Approximate values from a learned model for possibly hypothetical materials

Q: What does ML-r2SCAN meta-GGA give for the crystalline TaBeN2–ZrO2 interface, with 7 interfacial O atoms per nm² (remark: a learned potential made the glass; this method failed a lab check)?
A: The effective metal work function is 4.6 eV.

Q: What does ML-r2SCAN meta-GGA give for Pt3Al on amorphous SiO2 (remark: a learned potential made the glass; this method failed a lab check)?
A: The effective metal work function is 4.9 eV.

Q: What does ML-r2SCAN meta-GGA give for the AuNb–HfO2 interface (remark: a learned potential made the glass; this method failed a lab check)?
A: The effective metal work function is 4.2 eV.

Task: estimate the ML-r2SCAN meta-GGA result for the largely disordered AuTi–HfO2 interface, with 2 interfacial O atoms per nm² (remark: a learned potential made the glass; this method failed a lab check).
Answer: effective metal work function 3.9 eV

Task: estimate the ML-r2SCAN meta-GGA result for the crystalline MoWN2–Al2O3 interface, with 2 interfacial O atoms per nm² (remark: a learned potential made the glass; this method failed a lab check).
Answer: effective metal work function 4.4 eV

Q: What does ML-r2SCAN meta-GGA give for BeSi3 on amorphous HfO2 (remark: a learned potential made the glass; this method failed a lab check)?
A: The effective metal work function is 3.6 eV.

Task: estimate the ML-r2SCAN meta-GGA result for the crystalline HfNbN2–HfO2 interface, with 4.5 interfacial O atoms per nm² (remark: a learned potential made the glass; this method failed a lab check).
Answer: effective metal work function 4.4 eV

Task: estimate the ML-r2SCAN meta-GGA result for Al on amorphous SiO2 (remark: a learned potential made the glass; this method failed a lab check).
Answer: effective metal work function 3.9 eV

Q: What does ML-r2SCAN meta-GGA give for the NiV–HfO2 interface (remark: a learned potential made the glass; this method failed a lab check)?
A: The effective metal work function is 4.0 eV.

Q: What does ML-r2SCAN meta-GGA give for crystalline Hf3V on amorphous HfO2 with 2 O/nm² between them (remark: a learned potential made the glass; this method failed a lab check)?
A: The effective metal work function is 3.6 eV.

Task: estimate the ML-r2SCAN meta-GGA result for Lu3Hf on amorphous Al2O3 with 4.5 O/nm² between them (remark: a learned potential made the glass; this method failed a lab check).
Answer: effective metal work function 3.3 eV

Task: estimate the ML-r2SCAN meta-GGA result for the largely disordered RuY–Al2O3 interface (remark: a learned potential made the glass; this method failed a lab check).
Answer: effective metal work function 3.3 eV

Q: What does ML-r2SCAN meta-GGA give for the largely disordered LaMo–ZrO2 interface (remark: a learned potential made the glass; this method failed a lab check)?
A: The effective metal work function is 3.5 eV.

Q: What does ML-r2SCAN meta-GGA give for PbSi3 on amorphous HfSiO4 (remark: a learned potential made the glass; this method failed a lab check)?
A: The effective metal work function is 4.3 eV.

Task: estimate the ML-r2SCAN meta-GGA result for the Ru3Y–Al2O3 interface (remark: a learned potential made the glass; this method failed a lab check).
Answer: effective metal work function 3.7 eV

Task: estimate the ML-r2SCAN meta-GGA result for CaTi on amorphous HfO2 (remark: a learned potential made the glass; this method failed a lab check).
Answer: effective metal work function 3.3 eV

Task: estimate the ML-r2SCAN meta-GGA result for the CuIn–Al2O3 interface (remark: a learned potential made the glass; this method failed a lab check).
Answer: effective metal work function 4.1 eV

Q: What does ML-r2SCAN meta-GGA give for the largely disordered MgSr–ZrO2 interface, with 4.5 interfacial O atoms per nm² (remark: a learned potential made the glass; this method failed a lab check)?
A: The effective metal work function is 3.4 eV.

Task: estimate the ML-r2SCAN meta-GGA result for the CoRh–HfSiO4 interface (remark: a learned potential made the glass; this method failed a lab check).
Answer: effective metal work function 4.9 eV

Q: What does ML-r2SCAN meta-GGA give for the crystalline V3WN4–Al2O3 interface (remark: a learned potential made the glass; this method failed a lab check)?
A: The effective metal work function is 3.7 eV.

Q: What does ML-r2SCAN meta-GGA give for the crystalline Zr3MoC4–Al2O3 interface (remark: a learned potential made the glass; this method failed a lab check)?
A: The effective metal work function is 3.9 eV.

Q: What does ML-r2SCAN meta-GGA give for the crystalline Hf3NbN4–Al2O3 interface, with 4.5 interfacial O atoms per nm² (remark: a learned potential made the glass; this method failed a lab check)?
A: The effective metal work function is 4.5 eV.

Task: estimate the ML-r2SCAN meta-GGA result for the Mo3Mn–HfO2 interface (remark: a learned potential made the glass; this method failed a lab check).
Answer: effective metal work function 3.8 eV

Task: estimate the ML-r2SCAN meta-GGA result for the AuMo–Al2O3 interface (remark: a learned potential made the glass; this method failed a lab check).
Answer: effective metal work function 4.5 eV

Q: What does ML-r2SCAN meta-GGA give for the Os3W–HfO2 interface (remark: a learned potential made the glass; this method failed a lab check)?
A: The effective metal work function is 4.3 eV.

Q: What does ML-r2SCAN meta-GGA give for the AlTl–SiO2 interface (remark: a learned potential made the glass; this method failed a lab check)?
A: The effective metal work function is 3.8 eV.

Task: estimate the ML-r2SCAN meta-GGA result for crystalline W3TiN4 on amorphous HfO2 (remark: a learned potential made the glass; this method failed a lab check).
Answer: effective metal work function 4.2 eV

Q: What does ML-r2SCAN meta-GGA give for the GaNb–HfSiO4 interface, with 7 interfacial O atoms per nm² (remark: a learned potential made the glass; this method failed a lab check)?
A: The effective metal work function is 4.9 eV.

Task: estimate the ML-r2SCAN meta-GGA result for the crystalline Hf3MoN4–HfO2 interface, with 2 interfacial O atoms per nm² (remark: a learned potential made the glass; this method failed a lab check).
Answer: effective metal work function 3.8 eV

Q: What does ML-r2SCAN meta-GGA give for crystalline Mo3Pd on amorphous HfO2 with 4.5 O/nm² between them (remark: a learned potential made the glass; this method failed a lab check)?
A: The effective metal work function is 4.5 eV.

Q: What does ML-r2SCAN meta-GGA give for the Ta3Y–HfO2 interface, with 4.5 interfacial O atoms per nm² (remark: a learned potential made the glass; this method failed a lab check)?
A: The effective metal work function is 3.5 eV.

Q: What does ML-r2SCAN meta-GGA give for crystalline W3ZrN4 on amorphous ZrO2 (remark: a learned potential made the glass; this method failed a lab check)?
A: The effective metal work function is 4.2 eV.